Within ML-r2SCAN+rVV10 with HSE06 band edges, a film of Cu₃Al(001) on Pr₂O₂Te(101) (remark: this method failed a lab check; 4f levels left out) is found to have an n-type barrier height of 1.57 eV.
Within ML-r2SCAN+rVV10 with HSE06 band edges, a film of Cu(111) on LuNbO₄(010) (remark: this method failed a lab check) is found to have an n-type barrier height of 0.72 eV.
P213 CoSi(100) on Fm-3m CaF2(110) was studied in ML-r2SCAN+rVV10 with HSE06 band edges (remark: this method failed a lab check), where its n-type barrier height equals 3.46 eV.
a film of Mo₃B₂(201) on tetragonal GeO₂(110) was studied in ML-r2SCAN+rVV10 with HSE06 band edges (remark: this method failed a lab check), where its n-type barrier height equals 0.45 eV.
Within ML-r2SCAN+rVV10 with HSE06 band edges, a film of LaZn₅(101̄0) on SrCO₃(001) (remark: this method failed a lab check) is found to have an n-type barrier height of 1.39 eV.
Within ML-r2SCAN+rVV10 with HSE06 band edges, Im-3m Nb(100) on I41/a BaMoO4(112), fit 2 (remark: this method failed a lab check) is found to have an n-type barrier height of 0.66 eV.
Within ML-r2SCAN+rVV10 with HSE06 band edges, a film of CrO₂(100) on RbIO₃(112̄0) (remark: this method failed a lab check) is found to have an n-type barrier height of 2.09 eV.
Within ML-r2SCAN+rVV10 with HSE06 band edges, a film of TiW(110) [bcc (110)] on cubic GeTe(100) (remark: this method failed a lab check) is found to have an n-type barrier height of 0.31 eV.
Within ML-r2SCAN+rVV10 with HSE06 band edges, a film of monoclinic MoO₂(101̄) on SrBi₂O₄(100) (remark: this method failed a lab check) is found to have an n-type barrier height of 2.40 eV.
a film of WB₂(101̄2) on ZnSe(100) was studied in ML-r2SCAN+rVV10 with HSE06 band edges (remark: this method failed a lab check), where its n-type barrier height equals 1.36 eV.
Within ML-r2SCAN+rVV10 with HSE06 band edges, a film of Sn(100) on NaCl(100) (remark: this method failed a lab check) is found to have an n-type barrier height of 3.08 eV.
Within ML-r2SCAN+rVV10 with HSE06 band edges, a film of Rh(111) on LaScO₃(100) (remark: this method failed a lab check) is found to have an n-type barrier height of 2.72 eV.
Within ML-r2SCAN+rVV10 with HSE06 band edges, a film of Ni₃Sn₄(001) on InGaZnO₄(112̄0) (remark: this method failed a lab check) is found to have an n-type barrier height of 0.17 eV.
Within ML-r2SCAN+rVV10 with HSE06 band edges, a film of Hf₃Te₂(001) on SiO₂(100) [I4̄2d] (remark: this method failed a lab check) is found to have an n-type barrier height of 2.71 eV.
Within ML-r2SCAN+rVV10 with HSE06 band edges, I4/mmm In(101) on R-3 CaPdF6(01-12) (remark: this method failed a lab check) is found to have an n-type barrier height of 0.85 eV.
Cmcm Hf3AlN(001) on R-3m CuCrO2(1-102) was studied in ML-r2SCAN+rVV10 with HSE06 band edges (remark: this method failed a lab check), where its n-type barrier height equals 1.33 eV.